Learned estimates of DFT results for possibly hypothetical materials

Calculations on the La₀.₅Y₀.₅Al₀.₅In₀.₅O₃–KNbO₃ heterointerface (substrate: KNbO₃(001)) with an ML model of a dielectric-dependent hybrid+SOC (remark: this method failed a lab check) yield a valence band discontinuity ΔEv (positive if higher in La₀.₅Y₀.₅Al₀.₅In₀.₅O₃) of -0.28 eV. Calculations on the β-In₀.₅Ga₁.₅O₃–β-Al₀.₇₅Ga₁.₂₅O₃ heterointerface (substrate: β-Ga₂O₃(001)) with an ML model of a dielectric-dependent hybrid+SOC (remark: this method failed a lab check) yield a valence band discontinuity ΔEv (positive if higher in β-In₀.₅Ga₁.₅O₃) of 0.17 eV. With an ML model of a dielectric-dependent hybrid+SOC, we obtain for the β-Al₁.₅In₀.₅O₃–β-Al₀.₅Ga₁.₅O₃ heterointerface (substrate: β-Al₀.₇₅In₀.₅Ga₀.₇₅O₃(001)) (remark: this method failed a lab check) a valence band discontinuity ΔEv (positive if higher in β-Al₁.₅In₀.₅O₃) of -0.36 eV. With an ML model of a dielectric-dependent hybrid+SOC, we obtain for the β-AlIn₀.₂₅Lu₀.₇₅O₃–β-Al₀.₂₅Ga₁.₇₅O₃ heterointerface (substrate: β-AlGaO₃(010)) (remark: this method failed a lab check) a valence band discontinuity ΔEv (positive if higher in β-AlIn₀.₂₅Lu₀.₇₅O₃) of 0.23 eV. With an ML model of a dielectric-dependent hybrid+SOC, we obtain for SrGeO3/Ba0.5Sr0.5TiO3 on Na0.5Ag0.5NbO3(001) (remark: this method failed a lab check) a valence band discontinuity ΔEv (positive if higher in SrGeO₃) of -0.19 eV. With an ML model of a dielectric-dependent hybrid+SOC, we obtain for the BaZr₀.₇₅Ti₀.₂₅O₃–BaZrO₃ heterointerface (substrate: SrZrO₃(001)) (remark: this method failed a lab check) a valence band discontinuity ΔEv (positive if higher in BaZr₀.₇₅Ti₀.₂₅O₃) of 0.19 eV. With an ML model of a dielectric-dependent hybrid+SOC, we obtain for the LaAl₀.₅Y₀.₅O₃–BaHf₀.₂₅Ti₀.₇₅O₃ heterointerface (substrate: SrHfO₃(001)) (remark: this method failed a lab check) a valence band discontinuity ΔEv (positive if higher in LaAl₀.₅Y₀.₅O₃) of -0.18 eV. Calculations on the LaSc₀.₂₅In₀.₇₅O₃–La₀.₅Bi₀.₅InO₃ heterointerface (substrate: SrTiO₃(001)) with an ML model of a dielectric-dependent hybrid+SOC (remark: this method failed a lab check) yield a valence band discontinuity ΔEv (positive if higher in LaSc₀.₂₅In₀.₇₅O₃) of -0.60 eV.